Surrogate-model predictions for possibly hypothetical materials (not first-principles results)

| compound | space group | system | functional | remark | E_form (EF at midgap) [eV] |
|---|---|---|---|---|---|
| Cu3Ag3P2S8 | P1 | As-on-S substitution (As_S), at the allowed chemical potentials that minimize its formation energy | ML-r2SCAN with HSE06 band edges | further charges may be stable | 0.79 |
| CuLiNaP | Pmn2_1 | P vacancy (V_P), at the allowed chemical potentials that minimize its formation energy | ML-r2SCAN with HSE06 band edges | further charges may be stable | 1.75 |